Formula, Space group, Method, Bulk modulus [GPa]
CuZrO3 (copper zirconate), Pnma, ML-r²SCAN, 183
CsNdCdTe3, Cmcm, ML-r2SCAN+rVV10, 20.6